Predictions of a model fitted to DFT for possibly hypothetical materials.

At the ML-r2SCAN+rVV10 level, non-crystalline Al0.47Te0.28Sb0.25 (remark: a learned potential made the glass) shows a density (d) of 4.77 g/cm³. At the ML-GGA-PBEsol level, hexagonal ThNiSn (#189) shows an estimated E_gap of 0.00 eV.